Machine-learning estimates for possibly hypothetical materials (not calculations)

ML-r2SCAN+rVV10 predicts that MgSi2B2O8 (P-1) has a CBM effective mass of 0.56 mₑ. ML-r2SCAN with HSE06 band edges predicts that the c-BN(001)–Ta2Ni interface (remark: this method failed a lab check) has an electron injection barrier of 3.17 eV. ML-r2SCAN predicts that MnIn3AgGeTe4 (Cm) has a clamped-ion permittivity ε∞ computed with the r2SCAN functional of 11.6. ML-r2SCAN with HSE06 band edges predicts that the Cl_{O} defect in Sr2Al2O5 (Ima2) (remark: further charges may be stable) has a trap level Et − Ev (+/0) of 4.02 eV. ML-r2SCAN gives the (111) face of SrTcO3 (Fm-3m) an E_vac − E_VBM of 3.54 eV. ML-RPBE gives the (110) face of TiPd5N6 (I4/mmm) a RPBE adsorption energy of C of 2.93 eV. ML-r2SCAN+rVV10 gives a bilayer of PdCl2 (remark: this method failed a lab check) an interlayer separation energy of 0.258 J m⁻². ML-r2SCAN predicts that HfTi4N6 (Cmcm) has an estimated energy band gap of 0.00 eV. ML-r2SCAN with HSE06 band edges predicts that the Si(001)–YIn3 interface (remark: this method failed a lab check) has an electron injection barrier of 0.16 eV. ML-HSE06 + SOC predicts that Si0.625Ge0.25Sn0.125/Ge on Si0.25Ge0.75(001) (remark: this method failed a lab check) has a valence band offset Ev(Si0.625Ge0.25Sn0.125) − Ev(Ge) of -0.35 eV. ML-r2SCAN predicts that the V_{Zr}⁰ defect in MgZrAu2 (Fm-3m) (Zr-rich) has a formation energy of 1.81 eV. ML-r2SCAN predicts that MgHf2N2 (P4/nmm) has an elastic shear modulus of 98 GPa. ML-HSE06 + SOC predicts that the Hg0.25Cd0.75Se0.375Te0.625/Cd0.375Mg0.625S0.375Te0.625 heterojunction (substrate: CdTe(001)) (remark: this method failed a lab check) has a valence band offset Ev(Hg0.25Cd0.75Se0.375Te0.625) − Ev(Cd0.375Mg0.625S0.375Te0.625) of 0.38 eV. ML-HSE06 gives C2H4N6O4 (P-1) an estimated energy band gap of 3.81 eV. ML-r2SCAN gives NbSb9Ru3Pt4Rh4 (P3m1) a plasma energy ħω_p of 3.05 eV. ML-RPBE gives the (100) face of ScFe2O4 (Fd-3m) a RPBE adsorption energy of Cl of -1.42 eV.